Machine-learning estimates for real and hypothetical materials:

We ran ML-r²SCAN+rVV10 on the (100) surface of La2TcO5 (space group I4/m) and found that its ionization potential is 4.4 eV. When a (0 0 1)-oriented surface of La$_{2}$Zr$_{2}$O$_{5}$Se$_{2}$ (space group I4/mmm) is calculated with ML-r2SCAN, the ionization potential is 6.5 eV. When a (0 1 0)-oriented surface of GaAlS$_{3}$ (space group Cc) is calculated with ML-r²SCAN+rVV10, the ionization potential is 6.4 eV. When the (001) surface of BaNd2Pd2H12Te (space group P21/m) is calculated with ML-r2SCAN (remark: 4f levels left out), the ionization potential is 4.3 eV. When a (0 1 1)-oriented surface of Gd$_{3}$DyNpTa$_{3}$O$_{16}$ (space group Cmce) is calculated with ML-r2SCAN (remark: 4f levels left out), the ionization potential is 5.6 eV. When a (0 1 0)-oriented surface of AlC$_{2}$P (space group Pmn2$_{1}$) is calculated with ML-r2SCAN, the ionization potential is 4.9 eV. We ran ML-r²SCAN+rVV10 on a (0001)-oriented surface of VAt$_{2}$ (space group P-3m1) and found that its ionization potential is 5.0 eV. We ran ML-r2SCAN on a (0 0 1)-oriented surface of CdCN$_{2}$ (cadmium cyanamide) (space group I-42d) and found that its ionization potential is 5.7 eV. When the (100) surface of ThNd4O8 (space group Pnma) is calculated with ML-r2SCAN (remark: 4f levels left out), the ionization potential is 5.2 eV. We ran ML-r2SCAN on the (110) surface of CdZnB2As2Te2 (space group P2221) and found that its ionization potential is 5.2 eV. We ran ML-r²SCAN+rVV10 on a (10-10)-oriented surface of CdGaAsO (space group P6$_{3}$mc) and found that its ionization potential is 5.1 eV. When a (01-12)-oriented surface of HoAgO$_{2}$ (space group R-3m) is calculated with ML-r2SCAN (remark: 4f levels left out), the ionization potential is 5.3 eV.